{"compound": "U4Ge7Pd12Se", "space_group": "#74", "method": "ML-r2SCAN", "maximum magnetic moment on an individual atom [μ_B]": 2.5}
{"compound": "CdRu2O5", "space_group": "#44", "method": "ML-r2SCAN", "maximum magnetic moment on an individual atom [μ_B]": 0.9}